Surrogate-model predictions

crystal & space group & case & functional & remark & result \\
\hline
cubic Sc2O3 & - & tantalum substituting for scandium next to a scandium vacancy & ML-estimated HSE06 & - & neutral-state association energy 6.98 eV \\
4H-SiC & P63mc & Zn_Si substitutional defect next to an interstitial N atom & ML-predicted HSE06 & shallow levels aren't counted & transition level above valence band (0/-1) 1.3 eV \\
m-HfO2 & - & Na_Hf substitution paired with silicon replacing a hafnium atom & ML-HSE06 & - & binding energy for Na_Hf(-3) + Si_Hf(-1) → Na_Hf–Si_Hf(-4) 0.22 eV \\
hcp Co & - & Cr_Co bound to a nearest-neighbour Co vacancy & estimated r2SCAN & - & energy barrier for diffusion (excluding formation) 0.77 eV \\
rutile SnO2 & - & Si on the Sn sublattice immediately neighbouring Cl occupying one O site & surrogate HSE06 & - & binding energy at E_F = the conduction band's bottom 0.57 eV \\
wurtzite GaN & P63mc & Cl in place of one N atom beside a Ca atom occupying a Ga site & surrogate HSE06 & - & energy gain upon Ca_Ga(-1) + Cl_N(+2) → Ca_Ga–Cl_N(+1) 1.3 eV \\
bixbyite In2O3 & - & complex of C at an In site and interstitial Cu & ML-HSE06 & - & binding energy evaluated at mid-gap 0.84 eV \\
zinc-blende GaAs & F-43m & complex of oxygen at an arsenic site and selenium on the arsenic site & estimated HSE06 & shallow levels aren't counted & transition level above valence band (+2/0) 0.54 eV \\
α-quartz SiO2 & - & extra, interstitial Cr atom paired with interstitial Si & ML-estimated HSE06 & shallow levels aren't counted & thermodynamic +3/+2 level above the valence band 2.1 eV \\
α-Al2O3 & - & Hf_Al-Mn_Al complex & ML-HSE06 & - & charge-conserving binding energy for Hf_Al(+1) + Mn_Al(-1) → Hf_Al–Mn_Al(0) 0.91 eV \\
ZnSe & F-43m & C migration by the interstitial mechanism, zinc-blende, charge +2 & surrogate r2SCAN & - & rate-limiting migration barrier 0.84 eV \\
tetragonal ZrO2 & - & Mg on Zr moving with a neighbouring V_Zr carrying total charge -6 & ML-HSE06 & - & rate-limiting migration barrier 2.6 eV \\
bulk 2H-WS2 & - & Ti_W-Cl_i pair & ML-predicted HSE06 & - & fixed-charge binding energy (q = 0) 1.28 eV \\
SiGe & F-43m & diffusing Mn interstitials in charge state -1, ordered zinc-blende & ML-predicted HSE06 & - & migration barrier 0.69 eV \\
bulk 2H-MoS2 & - & Cu on Mo's site next to Se on S's site & ML-estimated HSE06 & - & binding energy of the pair in charge state 0 0.13 eV \\
wurtzite aluminum nitride & - & substitutional zinc on the aluminum site paired with a vanadium interstitial & ML-estimated DFT-HSE06 & - & binding energy (positive if they attract) (Zn_Al(-1) + vanadium_i(+2) → Zn_Al–vanadium_i(+1)) 1.57 eV \\
wurtzite ZnO & - & Si_Zn-Ti_Zn complex & estimated HSE06 & - & binding energy of the neutral pair -0.46 eV \\
A-La2O3 & - & Y on La's site next to interstitial Be & ML-HSE06 & - & binding energy of the complex formed via Y_La(0) + Be_i(0) → Y_La–Be_i(0) 0.18 eV \\
zinc-blende InP & - & niobium replacing an indium atom next to yttrium substituting for indium & ML-predicted HSE06 & shallow levels aren't counted & +1/0 charge-state transition energy above the VBM 1.01 eV \\
Ge & - & Ti atom at an interstitial site in the 0 charge state, diamond-cubic & estimated r2SCAN & - & long-range migration barrier 1.42 eV \\
C & Fd-3m & La hopping via vacancies, diamond-cubic, on C's site, paired with a vacancy of C, charge +3 & ML-estimated HSE06 & - & migration energy 9.07 eV \\
quartz-type GeO2 & - & H at an interstitial site and one Ti atom in place of a host Ge atom on neighbouring sites & estimated HSE06 & - & neutral complex dissociation energy 0.15 eV \\
fluorite CeO2 & - & complex of tungsten on the cerium site and a vacant cerium site & ML-estimated HSE06 & - & binding energy (positive if they attract) (W_Ce(+1) + v_Ce(-4) → W_Ce–v_Ce(-3)) 1.06 eV \\
rutile TiO2 & P42/mnm & As on O's site next to In on Ti's site & ML-HSE06 & - & pair binding energy (As_O(+3) + In_Ti(-1) → As_O–In_Ti(+2)) 0.46 eV \\